According to ML-r²SCAN+rVV10, amorphous (Al₀.₇₃In₀.₂₇)₂O₃ (remark: a learned potential made the glass) has a tensile modulus of 141 GPa. According to ML-r²SCAN+rVV10, amorphous C:H (17 at.% H, 2.895 g/cc) (remark: a learned potential made the glass) has a tensile modulus of 611 GPa.